Estimated by a model fitted to DFT

{"formula": "cubic iron rhodium (110) with a cubic lead (110) overlayer", "xc": "surrogate r2SCAN+rVV10", "work per unit area to separate the interface into two free surfaces [J/m^2]": 1.97}
{"formula": "cubic iron(II,III) oxide (111) with a cubic Cu3Au (111) overlayer", "xc": "surrogate r2SCAN+rVV10", "work per unit area to separate the interface into two free surfaces [J/m^2]": 2.36}
{"formula": "cubic copper (111) with a cubic gold (100) overlayer", "xc": "surrogate r2SCAN+rVV10", "work per unit area to separate the interface into two free surfaces [J/m^2]": 2.97}
{"formula": "cubic strontium fluoride (111) with a rhombohedral RbTbSe2 (0001) overlayer", "xc": "surrogate r2SCAN+rVV10", "work per unit area to separate the interface into two free surfaces [J/m^2]": 0.18}
{"formula": "orthorhombic molybdenum diphosphide (010) with a tetragonal CoGa3 (100) overlayer", "xc": "surrogate r2SCAN+rVV10", "work per unit area to separate the interface into two free surfaces [J/m^2]": 1.72}
{"formula": "cubic gallium nitride (100) with a tetragonal Cu2CdGeTe4 (001) overlayer", "xc": "surrogate r2SCAN+rVV10", "work per unit area to separate the interface into two free surfaces [J/m^2]": 1.66}
{"formula": "rhombohedral calcium stannate (01-12) with a trigonal CaZn2As2 (10-11) overlayer", "xc": "surrogate r2SCAN+rVV10", "work per unit area to separate the interface into two free surfaces [J/m^2]": 0.95}
{"formula": "hexagonal copper aluminum oxide (10-10) with a cubic ZrCoBi (110) overlayer", "xc": "surrogate r2SCAN+rVV10", "work per unit area to separate the interface into two free surfaces [J/m^2]": 0.92}
{"formula": "orthorhombic YGe3 (010) with a trigonal Sb2Te (0001) overlayer", "xc": "surrogate r2SCAN+rVV10", "work per unit area to separate the interface into two free surfaces [J/m^2]": 1.46}
{"formula": "tetragonal Ga2AsP (100) [zincblende (110)] with a cubic Pd3Sn (111) overlayer", "xc": "surrogate r2SCAN+rVV10", "remark": "this method failed a lab check: work of separation", "work per unit area to separate the interface into two free surfaces [J/m^2]": 1.57}
{"formula": "tetragonal Zr2Ni (110) with a cubic nickel disilicide (111) overlayer", "xc": "surrogate r2SCAN+rVV10", "work per unit area to separate the interface into two free surfaces [J/m^2]": 3.79}
{"formula": "tetragonal Ba2OTe (001) with a tetragonal tungsten disilicide (001) overlayer", "xc": "surrogate r2SCAN+rVV10", "remark": "this method failed a lab check: work of separation", "work per unit area to separate the interface into two free surfaces [J/m^2]": 0.68}
{"formula": "orthorhombic tantalum(V) nitride (001) with a hexagonal cadmium (0001) overlayer", "xc": "surrogate r2SCAN+rVV10", "remark": "this method failed a lab check: work of separation", "work per unit area to separate the interface into two free surfaces [J/m^2]": 0.95}
{"formula": "hexagonal Ti2InN (10-10) with a rhombohedral HgIn (11-20) overlayer", "xc": "surrogate r2SCAN+rVV10", "work per unit area to separate the interface into two free surfaces [J/m^2]": 1.4}
{"formula": "Fm-3m ZrN(100) on Cmcm YSi(111)", "xc": "surrogate r2SCAN+rVV10", "work per unit area to separate the interface into two free surfaces [J/m^2]": 1.44}
{"formula": "monoclinic niobium ditelluride (10-1) with a hexagonal Mn5Ge3 (10-10) overlayer", "xc": "surrogate r2SCAN+rVV10", "work per unit area to separate the interface into two free surfaces [J/m^2]": 0.89}
{"formula": "rhombohedral neodymium aluminate (10-11) with a hexagonal cadmium (0001) overlayer", "xc": "surrogate r2SCAN+rVV10", "remark": "this method failed a lab check: work of separation", "work per unit area to separate the interface into two free surfaces [J/m^2]": 0.61}
{"formula": "cubic aluminum (110) with a tetragonal Ta2Ni (211) overlayer", "xc": "surrogate r2SCAN+rVV10", "work per unit area to separate the interface into two free surfaces [J/m^2]": 4.5}
{"formula": "cubic rubidium bromide (100) with a cubic thallium chloride (110) overlayer", "xc": "surrogate r2SCAN+rVV10", "work per unit area to separate the interface into two free surfaces [J/m^2]": 0.27}
{"formula": "tetragonal nickel fluoride (100) with a cubic sodium (110) overlayer", "xc": "surrogate r2SCAN+rVV10", "remark": "this method failed a lab check: work of separation", "work per unit area to separate the interface into two free surfaces [J/m^2]": 0.64}
{"formula": "tetragonal tantalum phosphide (103) with a cubic tantalum (110) overlayer", "xc": "surrogate r2SCAN+rVV10", "work per unit area to separate the interface into two free surfaces [J/m^2]": 4.36}
{"formula": "cubic gold (110) with a cubic LuRh2 (110) overlayer", "xc": "surrogate r2SCAN+rVV10", "work per unit area to separate the interface into two free surfaces [J/m^2]": 3.62}
{"formula": "Pm-3m Ti3AlN(111) on Pm-3m SrHg(111)", "xc": "surrogate r2SCAN+rVV10", "work per unit area to separate the interface into two free surfaces [J/m^2]": 2.18}
{"formula": "cubic lithium (100) with an orthorhombic BiTi8O7 (010) overlayer", "xc": "surrogate r2SCAN+rVV10", "work per unit area to separate the interface into two free surfaces [J/m^2]": 1.35}